Surrogate-model predictions

monoclinic CoGe(001)/tetragonal Ba2CaWO6(110) interface / surrogate r²SCAN+rVV10 (remark: this method failed a lab check: work of separation) / work of separation 1.7 J/m²
cubic Rb2O(111)/orthorhombic SrCaGe(001) interface / surrogate r²SCAN+rVV10 / work of separation 0.77 J/m²
tetragonal PtS(112)/hexagonal MoTe2(0001) interface / surrogate r²SCAN+rVV10 / work of separation 0.67 J/m²
Heusler Co2MnGe(110)/L12 CuAu3(111) interface / surrogate r²SCAN+rVV10 / work of separation 2.84 J/m²
bcc Na(111)/cubic Li2Te(111) interface / surrogate r²SCAN+rVV10 (remark: this method failed a lab check: work of separation) / work of separation 0.34 J/m²
tetragonal Sn(110)/cubic LaSn3(111) interface / surrogate r²SCAN+rVV10 / work of separation 1.19 J/m²
CrB-structured NbB(111) covered by Ta(110) / surrogate r²SCAN+rVV10 (remark: this method has passed no lab check, and failed one on pairs that react) / work of separation 5.05 J/m²
L12 Ni3Si(100)/orthorhombic ZrPtGe(100) interface / surrogate r²SCAN+rVV10 / work of separation 4.35 J/m²
hexagonal TiB2(0001)/tetragonal CdZnTe2(100) [zincblende (110)] interface / surrogate r²SCAN+rVV10 (remark: this method failed a lab check: work of separation) / work of separation 2.47 J/m²
P63/mmc CrSb(10-10) on P-6m2 TaN(10-10) / surrogate r²SCAN+rVV10 / work of separation 1.91 J/m²
Fm-3m HgF2(111) on Fd-3m Ge(111) / surrogate r²SCAN+rVV10 / work of separation 1.86 J/m²
cubic MgAg(100)/cubic Ir3Ge7(100) interface / surrogate r²SCAN+rVV10 / work of separation 1.9 J/m²
monoclinic Cu2SnS3(010)/orthorhombic Sc2S3(001) interface / surrogate r²SCAN+rVV10 / work of separation 1.28 J/m²
orthorhombic IrSi(011)/cubic Ni3Ge(100) interface / surrogate r²SCAN+rVV10 / work of separation 4.37 J/m²
I4/mmm Th2N2Te(101) on R-3m KPrO2(0001) / surrogate r²SCAN+rVV10 / work of separation 0.6 J/m²
monoclinic CoGe(001)/α-Ti3SiC2(0001) interface / surrogate r²SCAN+rVV10 / work of separation 4.24 J/m²
Fd-3m ZnRh2O4(100) on P3121 Te(10-10) / surrogate r²SCAN+rVV10 / work of separation 1.45 J/m²
R-3m HgIn(10-14) on R-3m Ti8C5(01-15) / surrogate r²SCAN+rVV10 / work of separation 2.3 J/m²
C49-structured HfSi2(101) covered by Ta(110) / surrogate r²SCAN+rVV10 (remark: this method has passed no lab check, and failed one on pairs that react) / work of separation 4.06 J/m²
HfO2(−111) (baddeleyite type) covered by Cd(0001) / surrogate r²SCAN+rVV10 (remark: this method failed a lab check: a work of adhesion's change between two substrates) / work of separation 0.61 J/m²
tetragonal Mo5Si3(100)/tetragonal Sr4P2O(001) interface / surrogate r²SCAN+rVV10 (remark: this method failed a lab check: work of separation) / work of separation 1.78 J/m²
Ta-ended aluminium diboride-structured TaB2(0001) covered by Cu(111) / surrogate r²SCAN+rVV10 (remark: this method has passed no lab check, and failed one on pairs that react) / work of separation 4.39 J/m²
cubic AgBr(100)/tetragonal AgLaOS(102) interface / surrogate r²SCAN+rVV10 / work of separation 0.91 J/m²
Bi(0001) on Mo2B(101) (CuAl2 structure) / surrogate r²SCAN+rVV10 (remark: this method has passed no lab check, and failed one on pairs that react) / work of separation 1.89 J/m²